# Properties predicted by machine learning (not calculations)

Ca2ZnO3 (calcium zinc oxide) (#193), temperature: 300 K / ML-r2SCAN / lattice contribution to thermal conductivity in the isotopically pure limit: 6.2 W m⁻¹ K⁻¹
ScAlV2O8 (scandium aluminum vanadium oxide) (#10) / ML-r2SCAN / mean κ_lat at 300 K with no phonon–isotope scattering (r2SCAN phonon BTE): 6.2 W m⁻¹ K⁻¹
calcium monoselenide (CaSe) (#229), temperature: 300 / ML-r2SCAN+rVV10 / mean κ_lat at 300 K with no phonon–isotope scattering (r2SCAN phonon BTE): 17.7 W m⁻¹ K⁻¹
SrLaScO4 (Pmm2) / ML-r2SCAN / mean κ_lat at 300 K with no phonon–isotope scattering (r2SCAN phonon BTE): 3.7 W m⁻¹ K⁻¹
CdIn4P4Te (#160), temperature: 300 / ML-r2SCAN+rVV10 / mean κ_lat at 300 K with no phonon–isotope scattering (r2SCAN phonon BTE): 10.7 W m⁻¹ K⁻¹
BaIn2P2 (P63/mmc) / ML-r2SCAN+rVV10 / mean κ_lat at 300 K with no phonon–isotope scattering (r2SCAN phonon BTE): 7.0 W m⁻¹ K⁻¹
Zn8Cr2P12S37O2 (#15), temperature: 300 K / ML-r2SCAN / lattice contribution to thermal conductivity in the isotopically pure limit: 1.28 W m⁻¹ K⁻¹
YBi2O4Br (#123), temperature: 300 K / ML-r2SCAN / lattice contribution to thermal conductivity in the isotopically pure limit: 7.1 W m⁻¹ K⁻¹